Estimates for ideal, clean interfaces

crystal & method & remark & result \\
\hline
CuPd(110) on NiGe(210) (MnP structure) & ML-r2SCAN+rVV10 & this method has passed no lab check, and failed one on pairs that react & work of separation (WoS) 3 J/m² \\
P-4m2 AlInP2(100) [zincblende (110)] on Fd-3m ZnGa2O4(100) & ML-r2SCAN+rVV10 & - & work of interfacial separation 2.6 J/m² \\
LaCuO$_{3}$(11$\bar{2}$0) on a SiGe(110) substrate & ML-r2SCAN+rVV10 & this method failed a lab check: work of separation & work of interfacial separation 3.6 J/m² \\
β-Co(100) on a ZrTe(10$\bar{1}$0) substrate & ML-r2SCAN+rVV10 & - & work of interfacial separation 1.4 J/m² \\
Li$_{2}$AgSb(100) on a LaP(100) substrate & ML-r2SCAN+rVV10 & - & work of interfacial separation 1 J/m² \\
WSe$_{2}$(0001) on a NaCl(100) substrate & ML-r2SCAN+rVV10 & - & work of interfacial separation 0.3 J/m² \\
Nb$_{3}$Pt(110) on a Sr$_{3}$SiO(100) substrate & ML-r2SCAN+rVV10 & this method failed a lab check: work of separation & work of interfacial separation 2.6 J/m² \\
Mo$_{3}$B$_{2}$(110) on a cubic CuI(110) substrate & ML-r2SCAN+rVV10 & this method failed a lab check: work of separation & work of interfacial separation 1.8 J/m² \\